Estimated by a model fitted to DFT

When Y4C5(010) deposited on CuAl2(211) is calculated with estimated r2SCAN+rVV10, the interface separation energy is 2.64 J/m2. When NbP(001) deposited on TlCl(100) is calculated with estimated r2SCAN+rVV10 (remark: this method failed a lab check: work of separation), the interface separation energy is 1.16 J/m2. We ran estimated r2SCAN+rVV10 on ThTe(110) deposited on MoN(10-10) and found that its interface separation energy is 2.97 J/m2. When Ho(0001) deposited on NbC(100) is calculated with estimated r2SCAN+rVV10, the interface separation energy is 2.97 J/m2.